Learned estimates of DFT results for real and hypothetical materials.

At the ML-r²SCAN and r²SCAN+rVV10 level, Bi3BS6 (Cmc21, orthorhombic) shows an ε(0) of 58.3. According to ML-r2SCAN, BiAsTe3 (Pnma) has an ε(0) of 86. At the ML-r²SCANh level, K3YbSi2O7 (P63/mcm) shows an ε(0) of 8.0. According to ML-r²SCAN and HSE06, BaCoN3 (C2/m) has an ε(0) of 11.3.